Estimates, from a fitted model

Table. ML-estimated forbidden gap [eV].
RbInTe$_{2}$ is 1.88
K2Ca3Si3O10 is 6.69
Sc$_{2}$CoO$_{4}$ is 3.37
Cs$_{4}$K$_{0.05}$LiHg$_{0.95}$Se$_{4}$O$_{0.5}$ is 1.74
K$_{6}$Ta$_{0.7}$Nb$_{3.3}$S$_{25}$ is 1.95
Cc Cd$_{3}$Se$_{2}$Te is 1.44
AgHf$_{0.06}$C$_{1.94}$N$_{3}$ is 4.30
H4PdC2Cl2 is 3.12
Ba$_{2.25}$Sr$_{0.75}$LaNb$_{3}$O$_{12}$ is 3.95
CsScTe$_{2}$O$_{6}$ is 3.95
InO0.94S0.06 is 1.85
AgAsO$_{2}$ is 2.87
Ba$_{4}$InAgTe$_{0.2}$Se$_{5.8}$ is 2.21
Fe0.97Ni0.03Si2 is 0.69
V$_{1.9}$Tb$_{0.1}$O$_{5}$ is 2.06
Sr$_{2.7}$Ca$_{0.3}$Mn$_{2}$O$_{7}$ is 1.54
P2$_{1}$2$_{1}$2$_{1}$ RbTbSnSe$_{4}$ is 1.87
Ag2SrGeSe4 is 1.38
LiFeV$_{2}$O$_{7}$ is 1.75
Fd-3m Ta$_{0.02}$Nb$_{1.98}$Sn$_{2}$S$_{7}$ is 0.93
La$_{3}$Se$_{2}$NO$_{11}$ is 4.28
CaTiSiO$_{4.75}$S$_{0.25}$ is 3.02
BaRe$_{0.94}$H$_{9}$Ir$_{0.06}$ is 3.27
KNaZn2Si4O10F2 is 6.56